Approximate values from a learned model.

Calculations on a Ta2Se contact to HfSe2 monolayer with ML-r²SCAN+rVV10 yield a rigid work of separation of 0.38 J m⁻².
With ML-r²SCAN with HSE06 band edges, we obtain for an Ag vacancy in AgMn2PS4 (Pmn2_1) (at the defect's most favorable μ limit) (remark: further charges may be stable) a formation energy ΔEf with the Fermi level at the center of the bandgap of -0.10 eV.
With ML-r2SCAN, we obtain for Fe5CoNi2Sn2Hg3 (P4/mbm) a bulk modulus B of 107 GPa.
With ML-r²SCAN+rVV10 with HSE06 band edges, we obtain for Ba3MgNb2O9 (0001) (P-3m1) covered by KAuO2 (011) (Pmmm) a valence band step from Ba3MgNb2O9 to KAuO2 of -0.43 eV.
Calculations on glassy ZrO2-SrO-Ta2O5 (21.3 mol% SrO and 6.4 mol% Ta2O5, balance ZrO2) with ML-r2SCAN (remark: a learned potential made the glass) yield an ε(0) of 20.5.
Calculations on the interface of SrHfO3 with LaScO3, (001) orientation, at the in-plane lattice constant of Sr0.5Pb0.5SnO3 with an ML model of a dielectric-dependent hybrid + spin-orbit coupling (remark: this method failed a lab check) yield a valence band step from LaScO3 to SrHfO3 of -0.54 eV.
Calculations on SiC (110) (F-43m) covered by CaTa4O11 (11-20) (P6_322) with ML-r²SCAN+rVV10 with HSE06 band edges yield a valence band step from SiC to CaTa4O11 of -2.16 eV.
Calculations on Ag in dilute solid solution in fcc Pd with ML-r2SCAN yield a solution energy E_sol (elemental solute reference) of -0.01 eV.
Calculations on BaNiV2O7 (Pnma) with ML-r2SCAN (remark: without LO-TO splitting) yield a top zone-centre optical mode of 974 cm^-1.
With ML-r2SCAN, we obtain for a neutral Rb vacancy in RbLaPtO3 (C2/m) (Rb-rich chemical potentials) an energy of formation of 2.61 eV.
With ML-r²SCAN+rVV10 with HSE06 band edges, we obtain for an AuAl2 (111) contact to SnO monolayer (remark: this method failed a lab check) a ΦBn of 1.62 eV.
With ML-r2SCAN, we obtain for amorphous SiO2/HfO2 with an oxide layer of 75% Pb and 25% Ca (remark: a learned potential made the glass; this method failed a lab check; the HfO2 is largely crystalline) a shift in threshold voltage of -0.913 V.
With ML-r2SCAN, we obtain for Pu2Mg3Ag2As4O18 (Cm) an estimated E_gap of 0.96 eV.
With ML-r²SCAN+rVV10, we obtain for monolayer PtS2 on Nb2CS2 a rigid work of separation of 0.29 J m⁻².
With ML-r2SCAN, we obtain for glassy B49Co44Si7 (remark: a learned potential made the glass; the modulus is about 15% above a fully relaxed glass's) a Young's modulus of 222 GPa.
Calculations on C10H12AgN2O8S2 (P2_1/c) with ML-r²SCAN+rVV10 yield a shear modulus of 8.6 GPa.
With an ML model of the study of adsorption in HSE06 (starting from r²SCAN's structures), we obtain for the (010) surface of AuInHfO5 (P212121) an energy of adsorption of CO from the Heyd–Scuseria–Ernzerhof (HSE06) functional of -0.84 eV.
With ML-HSE06, we obtain for Tm on Cd's site in Cd2GeSiAs4 (I-4) (remark: further charges may be stable; 4f levels left out) a (0/+) donor level above the valence band of 1.00 eV.
Calculations on C on As's site in SiAs (C2/m) with ML-DD-RSH-CAM (remark: further charges may be stable) yield an acceptor ionization energy (-/0) of 0.41 eV.
With ML-r²SCAN+rVV10, we obtain for C8H6CrO4 (Pmm2) an effective mass of a hole (m*h) of 24.4 m₀.
Calculations on a neutral Pr vacancy in Pr2Zn2Pb (P4/mbm) (Pr-rich) with ML-r2SCAN yield an energy of formation of 2.73 eV.
Calculations on RaMgAl2Si2N6 (Pc) with ML-r2SCAN yield a bulk modulus B of 168 GPa.
Calculations on glassy B2O3-BaO-GeO2-Al2O3 (29.6 mol% BaO, 22.2 mol% GeO2 and 9.6 mol% Al2O3, balance B2O3) with ML-r²SCAN+rVV10 (remark: a learned potential made the glass) yield an energy of formation from the elements of -2.67 eV per atom.
Calculations on Ra3U2Sn3TeO18(11-22) (P312) with ML-r2SCAN yield a specific surface energy of 0.85 J m⁻².
With ML-r2SCAN, we obtain for CaPtRuGa2 (Imm2) a shear modulus of 36.8 GPa.
Calculations on Hf2Pd on Ga2AsSb(001) with ML-r²SCAN with HSE06 band edges (remark: this method failed a lab check) yield a ΦBn of 0.02 eV.
With ML-r2SCAN, we obtain for a neutral Cu vacancy in YCu2Si2 (I4/mmm) (Cu-rich chemical potentials) an energy of formation of 1.30 eV.
Calculations on an Al substitutional on Ge in SrCa3Ge2 (Pmc2_1) with ML-HSE06 (remark: further charges may be stable) yield a (0/+) donor level above the valence band of 0.03 eV.
Calculations on the (110) surface of Th2HTe3 (Ibam) with ML-RPBE yield a H adsorption energy (RPBE) of -0.33 eV.
Calculations on the (221) face of ScGeO2(BO3) (Pnnm) with ML-r2SCAN yield an E_vac − E_VBM of 7.15 eV.
Calculations on CaScBi5Te7S3(001) (P-1) with ML-r2SCAN yield an E_vac − E_VBM of 5.43 eV.
With ML-r²SCAN+rVV10 with HSE06 band edges, we obtain for Si (111) (Fd-3m) covered by TmOI (001) (P4/nmm) (remark: 4f levels left out) a valence band step from Si to TmOI of -1.74 eV.